Estimates, from a fitted model

Each compound, then its ML-estimated bandgap [eV]
ErH3 (erbium trihydride): 2.6
K0.97Ag0.03ZnP: 1.7
K3As0.98P0.02: 0.9
NaInTe1.11Ti0.89O6: 3.6
NaLaO2 (sodium lanthanum oxide): 5.2
orthorhombic CaZrO0.24S2.76 (Pnma): 2.2
VK3Se4: 1.8
HgAsS3: 2.2
Lu2.91Ce0.09Sb5O12: 3.1
cubic La0.5Ba0.5TiO3 (Pm-3m): 3.0
cubic Li3PSe2O2 (I-43m): 3.9
TeH12S2Br4O4: 3.2
Ca0.85Ba0.15F2: 10.9
Ta3SCl7: 1.5
C0.03Ga0.97N: 3.3
Pd4Ba2Se9F2: 1.2
CaF1.98Cl0.02: 11.2
LiMg0.4Cd0.6As: 1.0
Cu0.04Cl1.96O3: 2.8
ReAg5As4: 0.41
Li2SiB4O9: 7.9
Sb3ClO4: 3.1
Co4Re2Zn2O15: 1.4
Cs2EuBi2 (P-3m1): 0.38
Cu2.05Zn0.196Cd0.784Pt0.99S4: 1.3
HgB2Se4: 2.2
CaCo4Te4Cl1.8Br0.2O12: 3.1
Sn0.5Te0.35Eu0.65Se0.5: 1.0
GeW2S8: 2.1
Mg0.02Mn0.98O: 3.8
Cu2KBr3: 3.7
CdS0.97Se0.03: 2.4